# Estimates from a network trained on simulations for materials that may not exist

compound, space group, theory, Debye temp. [K]
orthorhombic Al3 Co1 Cr1 Rh2 Sr2, Pmm2, ML-r2SCAN, 318
RuIr2Sb2, P4/nmm, ML-r2SCAN, 292
tetragonal Al14 Mo6 Nb1 Rh6 Zr1, P4/mmm, ML-r2SCAN, 487
tetragonal Ni2 Pr1 Si2, I4/mmm, ML-r2SCAN, 437
orthorhombic C4 Sc1 Ta2 Y1, Imma, ML-r2SCAN, 613
hexagonal Bi1 Zn3, P6_3/mmc, ML-r2SCAN, 170
tetragonal In1 Tb6 Y1, P4/mmm, ML-r2SCAN, 193
tetragonal Al5 Co1 Rh4, P4/mmm, ML-r2SCAN, 557
ZrIr5, Cm, ML-r2SCAN, 369
monoclinic ordered BaTe0.5S0.5, Cm, ML-r2SCAN, 195
tetragonal Ge1 Ni12 W3, P4/mmm, ML-r2SCAN, 415
monoclinic Al3 Ba3 Tc1, C2/m, ML-r2SCAN, 178
cubic F3 Pb1 Rb1, Pm-3m, ML-r2SCAN, 196
orthorhombic Ag3 Cu1 La2 Y6, Cmmm, ML-r2SCAN, 213
monoclinic Ag1 Au2 Ni1 S8, P2/m, ML-r2SCAN, 234
hexagonal Ag1 Ga3 Sr2, P-6m2, ML-r2SCAN, 246
LiSr2IO6, Pm, ML-r2SCAN, 412
hexagonal Gd4 O29 Sr3 Ta15, P6/mmm, ML-r2SCAN, 436
monoclinic C6H16Cl2PdP2, C2/c, ML-r2SCAN+rVV10, 249
orthorhombic Ir1 Nb1 Si2, Cmcm, ML-r2SCAN, 427
tetragonal Ca1 P1 Pd3, P4mm, ML-r2SCAN, 306
stannite Ag2CoSnS4, -, ML-r2SCAN, 228
orthorhombic Al22 Au1 Ce6 In1, Pmm2, ML-r2SCAN, 384
trigonal Hf1 La1 O6 Sb1, P312, ML-r2SCAN, 398
hexagonal Bi2 Sn1 Ti6, P-62m, ML-r2SCAN, 281
cubic H6 La2 Os1, Fm-3m, ML-r2SCAN, 309
Ba2SrPd4Sn3, P-4m2, ML-r2SCAN, 164
orthorhombic Ag1 Sr1 Zn2, Cmcm, ML-r2SCAN, 195
orthorhombic Ge3 Ir3 Sc2 Zr1, Amm2, ML-r2SCAN, 380
NdMgIn, I4/mmm, ML-r2SCAN, 269
Sn2GeS3, P-3m1, ML-r2SCAN+rVV10, 298
Y2CuZn16, R3m, ML-r2SCAN, 374